Estimated by a model fitted to DFT

| Crystal | Method | Remark | Work of separation [J/m²] |
|---|---|---|---|
| tetragonal TaP (101)/bct In (101) | ML-predicted r2SCAN+rVV10 | - | 1.9 |
| I4/mcm Hf2Si(001) on I4/mmm K2UO4(001) | ML-predicted r2SCAN+rVV10 | this method failed a lab check: work of separation | 1.4 |
| I4/mmm NbGa3(112) on P4/nmm ZrSiSe(001) | ML-predicted r2SCAN+rVV10 | - | 1.1 |
| tetragonal Pt₃Ge (101)/Cu3Au-type HfIr₃ (111) | ML-predicted r2SCAN+rVV10 | - | 4.7 |
| P-3m1 Ta2C(0001) on P-3m1 Ti2O(01-11) | ML-predicted r2SCAN+rVV10 | - | 4.3 |
| I4/m Nb5Te4(110) on I4/mmm Hf3Te2(001) | ML-predicted r2SCAN+rVV10 | - | 0.4 |
| Ca (111)/Si-terminated RuSi (111) interface | ML-predicted r2SCAN+rVV10 | this method has passed no lab check, and failed one on pairs that react | 2.8 |
| rhombohedral CuAlO₂ (01-12)/Nowotny–Juza LiZnN (110) | ML-predicted r2SCAN+rVV10 | - | 0.9 |
| Fm-3m Ni(111) on P6/mmm LaGa2(0001) | ML-predicted r2SCAN+rVV10 | - | 3.7 |
| Zr (0001)/Ta₃N₅ (011) interface | ML-predicted r2SCAN+rVV10 | this method failed its lab check | 3.1 |
| α-Li₂O (111)/cubic InP (111)A | ML-predicted r2SCAN+rVV10 | - | 0.4 |
| Ce (001)/HfSi (210) interface | ML-predicted r2SCAN+rVV10 | this method has passed no lab check, and failed one on pairs that react | 2.5 |
| CuAu(101) on NiSi(011) (MnP structure) | ML-predicted r2SCAN+rVV10 | this method has passed no lab check, and failed one on pairs that react | 2.6 |
| rhombohedral YOF (0001)/monoclinic PrCuS₂ (001) | ML-predicted r2SCAN+rVV10 | - | 0.4 |
| R-3c InBO3(10-11) on Pna21 ZnSiN2(010) | ML-predicted r2SCAN+rVV10 | - | 1.7 |
| cubic MgS (100)/orthorhombic SrSnO₃ (101) | ML-predicted r2SCAN+rVV10 | - | 1 |